* Hg$_2$LaAu$_3$Sb$_4$ [P$\bar{4}$m2]: ML-r2SCAN+rVV10 reflectivity (550 nm) 60 %
* Ca$_2$YN [P4/nmm]: ML-r2SCAN+rVV10 reflectivity (550 nm) 52 %
* Zr$_{12}$Cu$_4$RuPt$_3$Au$_3$ [Pmmm]: ML-r2SCAN meta-GGA reflectivity (550 nm) 55 %
* SrZnAg22Sn3 [Amm2]: ML-r2SCAN meta-GGA reflectivity (550 nm) 79 %
* Sc$_8$P$_3$Te$_4$S [R$\bar{3}$m]: ML-r2SCAN meta-GGA reflectivity (550 nm) 31 %
* ZrTi$_5$C$_6$ [C2/m]: ML-r2SCAN meta-GGA reflectivity (550 nm) 46 %
* Zr3Pt4Si4 [Immm]: ML-r2SCAN meta-GGA reflectivity (550 nm) 49 %
* AlZn$_6$GaNi$_3$Rh$_3$ [P3m1]: ML-r2SCAN meta-GGA reflectivity (550 nm) 54 %
* SnBi$_2$NbO$_8$ [Cmmm]: ML-r2SCAN meta-GGA reflectivity (550 nm) 21 %
* Co2Ni2Ir [C2/m]: ML-r2SCAN meta-GGA reflectivity (550 nm) 66 %
* Sr$_3$Pt$_4$Ga$_7$ [C2/m]: ML-r2SCAN meta-GGA reflectivity (550 nm) 63 %
* Sn$_2$MoC$_3$ [Pnma]: ML-r2SCAN meta-GGA reflectivity (550 nm) 42 %